melt-quenched amorphous Si₀.₇₇B₀.₂₃O₀.₇₃₆N₀.₇₆₆ by ML-r²SCAN (remark: a learned potential made the glass) -> dielectric constant κ (static) 5.64
Na₃AlP₂ (P3₁) by ML-r2SCAN+rVV10 -> predicted Eg 1.77 eV
TiCa₂O₄ (P4₂/mbc), potassium on the calcium site (KCa) by ML-DD-RSH-CAM (remark: further charges may be stable) -> charge-state transition level (0/−1) referenced to the VBM 1.89 eV
Ge₂Sb₂Te₅(0001)/InSe(0001) (P6₃/mmc) junction by ML-r2SCAN+rVV10 with HSE06 band edges -> valence band discontinuity ΔEv (positive if higher in Ge₂Sb₂Te₅) 0.98 eV
amorphous SiO2/HfO2 with an oxide layer of 50% Ga and 50% Lu by ML-r²SCAN (remark: a learned potential made the glass; this method failed a lab check; the HfO2 is largely crystalline) -> ΔVth -0.078 V
Ba₆Sr₄V₆O₂₅ (P3̄) by ML-HSE -> predicted Eg 4.72 eV
Mg-terminated KMgF₃(001) (cubic perovskite structure)/Sr(111) interface by ML-r2SCAN+rVV10 with HSE06 band edges -> electron Schottky barrier 2.00 eV
Fe5Ta3O15 (C2/c), Fe and Ta on each other's sites, charge: 0 by ML-r²SCAN -> ΔE for site exchange of a nearby atom pair 1.09 eV